Q: What does ML-r2SCAN shifted to the HSE06 gap give for Cu₃Fe₂SbO₆ in R3̄c?
A: The efficiency of an ideal solar cell 0.5 μm thick by direct absorption is 20 %.

Task: estimate the ML-r2SCAN+rVV10 result for Hg₃Zn₂N₄ in C2/m.
Answer: net moment 0.00 μB per atom

Task: estimate the ML-DFT-HSE06 result for BaMgFe4O8 in P-31m.
Answer: largest atomic moment 3.7 μB

Task: estimate the ML-r2SCAN+rVV10 with HSE06 band edges result for the P6₃/mmc sodium arsenide (0001)/Cmc2₁ disilicon dinitride oxide (110) heterointerface.
Answer: conduction offset (film less substrate) -3.3 eV